Estimates for ideal, clean interfaces

According to estimated r2SCAN+rVV10, tetragonal BaNb4O6(001)/cubic MgPd(110) has a work of separation of 1.2 J/m². According to estimated r2SCAN+rVV10, P63/mmc Tm(10-11) on Fm-3m Pt(111) has a work of separation of 5.3 J/m². According to estimated r2SCAN+rVV10, AlN(10−10) with a Mo(110) overlayer (remark: this method failed its lab check) has a work of separation of 3.1 J/m². At the estimated r2SCAN+rVV10 level, orthorhombic SrY2O4(100)/cubic LiI(110) shows a work of separation of 0.5 J/m². At the estimated r2SCAN+rVV10 level, Pm-3m HfIr3(100) on I4/mmm Sr3Ti2O7(001) (remark: this method failed a lab check: work of separation) shows a work of separation of 2.5 J/m². At the estimated r2SCAN+rVV10 level, tetragonal Cu2ZnGeS4(001)/orthorhombic Ta3N5(110) shows a work of separation of 0.9 J/m². According to estimated r2SCAN+rVV10, cubic HoRh(110)/orthorhombic Cu3Sn(100) has a work of separation of 2.6 J/m². At the estimated r2SCAN+rVV10 level, cubic ZrRh3(100)/rhombohedral CuGaO2(01-12) (remark: this method failed a lab check: work of separation) shows a work of separation of 2 J/m². According to estimated r2SCAN+rVV10, rhombohedral Ni3Se2(10-11)/cubic CdTe(100) (remark: this method failed a lab check: work of separation) has a work of separation of 0.4 J/m². According to estimated r2SCAN+rVV10, trigonal Ta2C(10-10)/cubic TiC(100) has a work of separation of 4.6 J/m². According to estimated r2SCAN+rVV10, cubic LiGa(100)/hexagonal Cd(10-11) has a work of separation of 1.4 J/m². At the estimated r2SCAN+rVV10 level, W(110) (Im-3m)/cubic AlSb(100) (remark: this method failed a lab check: work of separation) shows a work of separation of 3 J/m². According to estimated r2SCAN+rVV10, Pm-3m LaSn3(111) on P63mc PbI2(0001) (remark: this method failed a lab check: work of separation) has a work of separation of 0.3 J/m². According to estimated r2SCAN+rVV10, rhombohedral InSe(0001)/tetragonal CuInSe2(101) has a work of separation of 0.2 J/m². According to estimated r2SCAN+rVV10, InSe(0001) (P63/mmc)/triclinic Mg2V2O7(001) has a work of separation of 0.3 J/m². At the estimated r2SCAN+rVV10 level, Pm-3m CuAu3(110) on Immm V3B4(110) shows a work of separation of 3.1 J/m². At the estimated r2SCAN+rVV10 level, cubic LiF(100)/rhombohedral NaInS2(10-14) shows a work of separation of 0.3 J/m². According to estimated r2SCAN+rVV10, SnO2(100) with a Zr(0001) overlayer (remark: this method failed a lab check: a work of adhesion's change between two substrates) has a work of separation of 5.5 J/m². According to estimated r2SCAN+rVV10, TiC(110) with a Be(0001) overlayer (remark: this method has passed no lab check, and failed one on pairs that react) has a work of separation of 4.5 J/m². At the estimated r2SCAN+rVV10 level, tetragonal Ba4As2O(001)/cubic KBr(100) shows a work of separation of 0.3 J/m². At the estimated r2SCAN+rVV10 level, cubic HfN(100)/tetragonal Ga2Te5(101) (remark: this method failed a lab check: work of separation) shows a work of separation of 1.4 J/m². At the estimated r2SCAN+rVV10 level, hexagonal Hf5Ge3(10-10)/rhombohedral Cs2O(10-14) (remark: this method failed a lab check: work of separation) shows a work of separation of 1.9 J/m². At the estimated r2SCAN+rVV10 level, cubic HfN(100)/cubic Mo3Si(100) shows a work of separation of 3 J/m². At the estimated r2SCAN+rVV10 level, I4/mcm CuAl2(110) on R-3m BaNiF6(11-20) (remark: this method failed a lab check: work of separation) shows a work of separation of 3.9 J/m².